Estimated by a model fitted to DFT

1. WSe₂(0001)/orthorhombic CsPbBr₃(010): surrogate r²SCAN+rVV10 work of separation 0.28 J/m²
2. Rh(100)/Ba₃As₂O₈(011̄2): surrogate r²SCAN+rVV10 (remark: this method failed a lab check: work of separation) work of separation 0.96 J/m²
3. Hf(0001) on CaZrO3(001) (orthorhombic perovskite structure): surrogate r²SCAN+rVV10 (remark: this method failed a lab check: a work of adhesion's change between two substrates) work of separation 2.3 J/m²
4. P4/nmm InBi(001) on Pca21 ZrO2(110): surrogate r²SCAN+rVV10 (remark: this method failed a lab check: work of separation) work of separation 0.45 J/m²
5. LiZn(110)/Al(111): surrogate r²SCAN+rVV10 work of separation 1.8 J/m²
6. TaSe₃(001)/Ge₂ON₂(110): surrogate r²SCAN+rVV10 (remark: this method failed a lab check: work of separation) work of separation 0.47 J/m²
7. SrF₂(110)/Co(0001) interface: surrogate r²SCAN+rVV10 (remark: this method failed a lab check: a work of adhesion's change between two substrates) work of separation 0.45 J/m²
8. Fm-3m KCl(100) on Fm-3m Mg2Si(110): surrogate r²SCAN+rVV10 work of separation 0.44 J/m²
9. ZrW₂(100)/CuSe₂(010): surrogate r²SCAN+rVV10 work of separation 4.24 J/m²
10. P63/mmc TiSe(10-10) on Cmcm YSi(111): surrogate r²SCAN+rVV10 work of separation 1.16 J/m²
11. TiIr₃(111)/Si₂N₂O(110): surrogate r²SCAN+rVV10 (remark: this method failed a lab check: work of separation) work of separation 2.76 J/m²
12. ThTe(110)/ZrTe₂(0001): surrogate r²SCAN+rVV10 work of separation 1.02 J/m²
13. P63/mmc Pr(0001) on I4/mcm Fe2B(211): surrogate r²SCAN+rVV10 work of separation 3.06 J/m²
14. P6/mmm ThNi2(0001) on C2/m CuAl(001): surrogate r²SCAN+rVV10 work of separation 4.02 J/m²
15. Co₂Si(101)/PdHg(110): surrogate r²SCAN+rVV10 work of separation 3.11 J/m²
16. Fddd TiGe2(111) on Pmc21 AlGaN2(010) [wurtzite (10-10)]: surrogate r²SCAN+rVV10 (remark: this method failed a lab check: work of separation) work of separation 1.54 J/m²